Machine-learning estimates, not calculations

{"compound": "SiC", "space_group": "P63mc", "system": "N migration by the vacancy mechanism, 4H, on C's site, paired with a vacancy of C, charge -2", "method": "ML-r2SCAN", "migration barrier [eV]": 3.69}